Estimates for ideal, clean interfaces

With ML-r2SCAN+rVV10, we obtain for V₂AlC (0001) deposited on PdHg (101) an ideal work of separation (W_sep) of 3.6 J/m2.